Calculated results with some random noise added

Q: What does approximate HSE06 give for C in interstitial configuration carrying total charge -2 in Si2N2O in Cmc21 (orthorhombic)?
A: The migration barrier (along [0 0 1]) is 2.39 eV.

Q: What does approximate r2SCAN give for F migration by the vacancy mechanism in Al2O3 in R-3c (corundum, on O's site, paired with a vacancy of O, charge +3) (remark: The guest and the vacancy have formal charges of one sign, so they may repel, and be kept together only by the definition)?
A: The diffusion barrier (in all three dimensions) is 1.89 eV.

Q: What does approximate r2SCAN give for H_i [+1] in bixbyite Sc2O3?
A: The migration barrier (in all three dimensions) is 1.1 eV.

Q: What does approximate r2SCAN give for the -3 state of Al_Ga–V_Ga pair in β-Ga2O3 (remark: r2SCAN's barrier changed by -0.31 eV from the smaller supercell to the larger, so it may not be converged in the cell's size)?
A: The migration enthalpy (along [0 1 0]) is 2.09 eV.

Q: What does approximate r2SCAN give for the Si interstitial, q = 0 in LaAlO3 in R-3c (rhombohedral) (remark: r2SCAN's barrier changed by -0.34 eV from the smaller supercell to the larger, so it may not be converged in the cell's size)?
A: The migration barrier (in all three dimensions) is 1.32 eV.

Q: What does approximate HSE06 give for N_C with a neighbouring V_C in charge state +2 in SiC (4H, unpaired electrons: 1)?
A: The migration enthalpy (within the (0 0 1) plane) is 4.14 eV.

Q: What does approximate HSE06 give for interstitially diffusing Mn in the +3 charge state in TiO2 (rutile, unpaired electrons: 4)?
A: The hopping barrier for long-range diffusion (along [0 0 1]) is 0.11 eV.

Q: What does approximate r2SCAN give for mobile interstitial Ar, q = 0 in Ge in Fd-3m (diamond-cubic)?
A: The rate-limiting migration barrier (in all three dimensions) is 1.37 eV.